These calculated values have been blurred a little, so none is exact

## diamond-cubic carbon (Fd$\bar{3}$m), migration of the Si$_{\mathrm{C}}$–V$_{\mathrm{C}}$ pair, q=-2
approximate r2SCAN results
migration barrier in all three dimensions: 8.02 eV

## 4H-silicon carbide, S–B complex (S$_{\mathrm{C}}$–B$_{\mathrm{Si}}$)
approximate HSE06 results
E$_b$ (positive = bound) for neutral defects: 4.13 eV

## rutile titanium dioxide, Nb–Ga complex (Nb$_{\mathrm{Ti}}$–Ga$_{\mathrm{Ti}}$)
approximate HSE06 results
remark: sensitive to the host's soft mode
E$_b$ (positive = bound) for Ga$_{\mathrm{Ti}}^{×}$ + Nb$_{\mathrm{Ti}}^{•}$ -> (Ga$_{\mathrm{Ti}}$-Nb$_{\mathrm{Ti}}$)$^{•}$: 0.07 eV

## wurtzite AlN (P63mc), S on N's site next to a vacancy of N
approximate HSE06 results
transition level ε(+2/+3) measured from the VBM: 0.39 eV